All results below come from a machine-learned surrogate that estimates what the named method would give; none is a calculation or measurement. Some random noise has been added.

Density functional theory with ML-estimated HSE06 puts the total binding energy (neutral cluster relative to all its separate neutral parts, positive if bound) for the vacancy-centred SiBi3V cluster in germanium at 4.9 eV.
The entry for a pair of adjacent defects in SiGe, ordered as zinc blende (the real alloy is random) comprising an extra H atom between lattice sites and Zr occupying one Si site records the ML-estimated HSE06 neutral-pair binding energy as 1.6 eV.
According to ML-estimated HSE06, the defect-pair binding energy (all species neutral, positive for attraction) for the Mn_Si substitutional defect and one Zn atom in place of a host Ge atom in adjacent positions in the SiGe (F-43m) lattice equals about 0.64 eV.
Note that the ML-estimated HSE06 pair binding energy for the Nb_i defect paired with an extra B atom between lattice sites at nearest-neighbour distance in Ge (Fd-3m) (remark: all defects neutral) is 1.4 eV.
Within the ML-estimated HSE06 approximation, the pairwise binding energy for a complex of one vanadium atom in an interstitial position and an extra Pt atom between lattice sites at nearest-neighbour separation in SiGe (F-43m) (remark: all defects neutral) takes the value 0.7 eV.
This section concerns Ge with the Ru_Ge substitutional defect sitting right next to an interstitial vanadium atom, whose binding energy (energy released when two neutral defects form a neutral pair) in ML-estimated HSE06 is 2.0 eV.
